the β-Al₀.₂₅In₀.₂₅Ga₁.₅O₃/β-Al₀.₅Ga₁.₅O₃ heterojunction (substrate: β-Al₀.₅In₀.₅GaO₃(010)) was studied in an ML model of a dielectric-dependent hybrid with spin–orbit coupling (remark: this method failed a lab check), where its hole barrier from the first layer into the second equals -0.08 eV.
Within ML-r2SCAN meta-GGA, ordered ZnSi₀.₇₅Ge₀.₂₅N₂ [Pmc2₁, No. 26] is found to have a shear modulus of 119 GPa.
Within ML-r²SCAN+rVV10 with HSE06 band edges, P6̄m2 indium monoselenide (0001) with an I4/mmm protactinium(110) overlayer (remark: this method failed a lab check) is found to have an electron barrier of 0.63 eV.
aluminum nitride (0001) with a HfOs overlayer was studied in ML-r²SCAN with HSE06 band edges (remark: this method failed a lab check), where its electron barrier equals 2.43 eV.